Machine-learning estimates, not calculations

{"formula": "CaF2", "case": "mobile interstitial Au in the +3 charge state, fluorite-type", "xc": "estimated r2SCAN", "activation energy for migration [eV]": 2.23}
{"formula": "α-quartz SiO2", "case": "interstitial C atom next to one Sn atom in place of a host Si atom", "xc": "ML-estimated HSE06", "binding energy of the -1 complex [eV]": 1.48}
{"formula": "wurtzite GaN", "case": "substitutional F on the N site and an interstitial Mn atom side by side", "xc": "ML-HSE06", "association energy for F_N(0) + Mn_i(0) → F_N–Mn_i(0) [eV]": 1}
{"formula": "4H-SiC", "case": "nearest-neighbour configuration of C occupying one Si site and substitutional Ti on the Si site", "xc": "ML-predicted HSE06", "binding energy (positive if they attract) (Fermi level at the valence band's top) [eV]": 0.07}
{"formula": "ZnO", "sg": "P63mc", "case": "Fe(i) carrying total charge +3, wurtzite", "xc": "ML-estimated HSE06", "rate-limiting migration barrier [eV]": 0.92}
{"formula": "rutile SnO2", "case": "one I atom in place of a host O atom directly beside a vacant Sn site", "xc": "ML-predicted HSE06", "binding energy (positive if they attract) (I_O(+3) + v_Sn(0) → I_O–v_Sn(+3)) [eV]": 5.45}
{"formula": "silicon", "case": "bismuth in place of one silicon atom next to a fluorine atom occupying a silicon site", "xc": "surrogate HSE06", "binding energy of the pair in charge state 0 [eV]": 1.86}
{"formula": "quartz-type GeO2", "case": "Pd in interstitial configuration with charge +1", "xc": "ML-predicted HSE06", "long-range migration barrier [eV]": 0.45}